Surrogate-model predictions

With ML-predicted HSE06, we obtain for Ge on Si's site next to a vacancy of Si in Si-I an energy lowering upon pairing, Ge_Si(0) + v_Si(-1) → Ge_Si–v_Si(-1) of 0.44 eV.
Calculations on Sc on C's site next to interstitial H in 4H-SiC with ML-HSE06 yield a complex binding energy with E_F at mid-gap of 1.95 eV.
With ML-HSE06, we obtain for bromine at an oxygen site next to substitutional manganese on the tin sublattice in cassiterite (SnO2) a binding energy with pair and constituents neutral of 1.47 eV.
With ML-predicted HSE06, we obtain for rhenium replacing a zirconium atom beside aluminum at a zirconium site in m-ZrO2 a complex binding energy, Al_Zr(-1) + Re_Zr(-2) → Al_Zr–Re_Zr(-3) of -0.16 eV.
Calculations on an extra Cl atom between lattice sites directly beside one N atom in place of a host P atom in zinc-blende InP with ML-estimated HSE06 yield a neutral complex dissociation energy of 0.64 eV.
Calculations on a complex of beryllium at an aluminum site and lithium replacing an aluminum atom in α-Al2O3 with ML-estimated HSE06 yield a complex binding energy, Be_Al(+1) + Li_Al(+1) → Be_Al–Li_Al(+2) of 0.53 eV.
With ML-HSE06, we obtain for the N_O-P_O complex in B1 MgO a binding energy for E_F pinned at the valence band's top of 0.73 eV.
Calculations on the 1NN complex of substitutional Sr on the Hf site with the K interstitial in monoclinic HfO2 with surrogate HSE06 yield a reaction energy gain for Sr_Hf(-2) + K_i(+1) → Sr_Hf–K_i(-1) of 0.72 eV.
Calculations on the nearest-neighbour pair of one Co atom in an interstitial position and a single P atom replacing Si in SiGe, ordered as zinc blende (the real alloy is random) with ML-HSE06 yield a binding energy (attraction positive) for P_Si(+1) + Co_i(+1) → P_Si–Co_i(+2) of -0.38 eV.
With surrogate HSE06, we obtain for Be on In's site next to Si on In's site in bixbyite In2O3 a binding energy (positive if they attract) (Be_In(0) + Si_In(+1) → Be_In–Si_In(+1)) of 0.72 eV.
With ML-HSE06, we obtain for the nearest-neighbour configuration of the O_Ge substitutional defect and Al at a site normally held by Ge in diamond-cubic Ge [Fd-3m] an energy gain upon Al_Ge(-1) + O_Ge(+1) → Al_Ge–O_Ge(0) of 1.42 eV.
Calculations on Cd on Si's site next to P on O's site in α-quartz SiO2 with ML-predicted HSE06 yield a complex binding energy with E_F at the valence band's top of 7.35 eV.
With surrogate HSE06, we obtain for the Cu_Si-Fe_i complex in hafnon, HfSiO4 a reaction energy gain for Cu_Si(-3) + Fe_i(+1) → Cu_Si–Fe_i(-2) of 2.2 eV.
With surrogate HSE06, we obtain for the Be_B-F_i pair in zinc-blende BAs a fixed-charge binding energy (q = -2) of -0.26 eV.
With ML-HSE06, we obtain for As on Ga's site next to interstitial F in zinc-blende GaAs [F-43m] a binding energy (positive if they attract) (As_Ga(+2) + F_i(-1) → As_Ga–F_i(+1)) of 0.87 eV.
With estimated HSE06, we obtain for substitutional Mn on the Si site directly beside Ta substituting for Si in β-Si3N4 [P63/m] a complex binding energy for total charge +1 of 0.36 eV.
Calculations on substitutional N on the S site next to the Be_W substitutional defect in bulk 2H-WS2 with ML-predicted HSE06 yield a binding energy (positive if they attract) (Be_W(-1) + N_S(-1) → Be_W–N_S(-2)) of -0.32 eV.
Calculations on the Al_Ga-Re_Ga complex in β-Ga2O3 with ML-predicted HSE06 yield a E_B (neutral) of -0.02 eV.
With ML-HSE06, we obtain for Ba on Zr's site next to Mn on Zr's site in HfZrO4 [Pc] (an ordered alloy) a binding energy for Ba_Zr(-1) + Mn_Zr(0) → Ba_Zr–Mn_Zr(-1) of 0.88 eV.
Calculations on the Al_Zn-In_Zn complex in InGaZnO4 [P2/m] (an ordered alloy) with estimated HSE06 yield an energy released by the reaction Al_Zn(+1) + In_Zn(+1) → Al_Zn–In_Zn(+2) of -0.36 eV.
With ML-estimated HSE06, we obtain for the nearest-neighbour configuration of the W_B substitutional defect and substitutional As on the B site in cubic BN a complex binding energy for total charge +3 of -1.12 eV.
With ML-predicted HSE06, we obtain for the nearest-neighbour configuration of Mn at an interstitial site and a vacancy left by a missing Si atom in sinoite (Si2N2O) a complex binding energy for total charge +2 of 3.81 eV.
Calculations on titanium in place of one indium atom beside substitutional magnesium on the indium sublattice in In0.5Ga0.5As, with In and Ga in alternate (001) planes (the real alloy is mostly random) with surrogate HSE06 yield a binding energy, neutral complex from neutral partners of 0.87 eV.
With ML-HSE06, we obtain for the Mg_Ti-Nb_Ti complex in rutile TiO2 a E_B (neutral) of 2.77 eV.